Machine-learning estimates, not calculations

bixbyite In2O3, Na on the In sublattice immediately neighbouring the F_O substitutional defect | estimated HSE06 | binding energy (positive if they attract) (F_O(+1) + Na_In(-1) → F_O–Na_In(0)): 1.09 eV